Estimates from a network trained on simulations.

compound, method, remark, result
LaScO3/PbSnO3 interface (substrate: KTaO3(001)), an ML model of a dielectric-dependent hybrid+SOC, this method failed a lab check, conduction-band edge of PbSnO3 above that of LaScO3 -2.6 eV
β-In0.25Ga1.75O3/β-Al0.5In0.5GaO3 on β-AlGaO3(010), an ML model of a dielectric-dependent hybrid+SOC, this method failed a lab check, conduction-band edge of β-Al0.5In0.5GaO3 above that of β-In0.25Ga1.75O3 0.1 eV
β-AlIn0.25Ga0.75O3/β-Al0.5In0.25Ga1.25O3 on β-Al0.5In0.5GaO3(010), an ML model of a dielectric-dependent hybrid+SOC, this method failed a lab check, conduction-band edge of β-Al0.5In0.25Ga1.25O3 above that of β-AlIn0.25Ga0.75O3 -0.4 eV
SrHfO3/Ba0.5Sr0.5ZrO3 interface (substrate: YLuO3(001)), an ML model of a dielectric-dependent hybrid+SOC, this method failed a lab check, conduction-band edge of Ba0.5Sr0.5ZrO3 above that of SrHfO3 -0.8 eV
PbSnO3/BiAl0.25Sc0.75O3 on SrTiO3(001), an ML model of a dielectric-dependent hybrid+SOC, this method failed a lab check, conduction-band edge of BiAl0.25Sc0.75O3 above that of PbSnO3 0.5 eV
β-Al0.75In0.5Ga0.75O3/β-Al0.25Ga1.75O3 on β-AlIn0.5Ga0.5O3(010), an ML model of a dielectric-dependent hybrid+SOC, this method failed a lab check, conduction-band edge of β-Al0.25Ga1.75O3 above that of β-Al0.75In0.5Ga0.75O3 0.2 eV
PbTiO3/Ba0.5Sr0.5TiO3 interface (substrate: KTaO3(001)), an ML model of a dielectric-dependent hybrid+SOC, this method failed a lab check, conduction-band edge of Ba0.5Sr0.5TiO3 above that of PbTiO3 0.0 eV
PbHf0.75Sn0.25O3/SrSn0.5Ti0.5O3 interface (substrate: Sr0.5Pb0.5ZrO3(001)), an ML model of a dielectric-dependent hybrid+SOC, this method failed a lab check, conduction-band edge of SrSn0.5Ti0.5O3 above that of PbHf0.75Sn0.25O3 0.4 eV
β-AlIn0.25Ga0.75O3/β-Al1.5In0.25Ga0.25O3 on β-Al0.5Ga1.5O3(−201), an ML model of a dielectric-dependent hybrid+SOC, this method failed a lab check, conduction-band edge of β-Al1.5In0.25Ga0.25O3 above that of β-AlIn0.25Ga0.75O3 0.4 eV
Ca0.5Pb0.5SnO3/NaTa0.5Sb0.5O3 on SrTiO3(001), an ML model of a dielectric-dependent hybrid+SOC, this method failed a lab check, conduction-band edge of NaTa0.5Sb0.5O3 above that of Ca0.5Pb0.5SnO3 0.3 eV
PbHf0.75Ti0.25O3/Ba0.5Sr0.5TiO3 interface (substrate: LaGaO3(001)), an ML model of a dielectric-dependent hybrid+SOC, this method failed a lab check, conduction-band edge of Ba0.5Sr0.5TiO3 above that of PbHf0.75Ti0.25O3 -0.5 eV
PbTiO3/Sr0.5Ca0.5HfO3 interface (substrate: NaSbO3(001)), an ML model of a dielectric-dependent hybrid+SOC, this method failed a lab check, conduction-band edge of Sr0.5Ca0.5HfO3 above that of PbTiO3 2.5 eV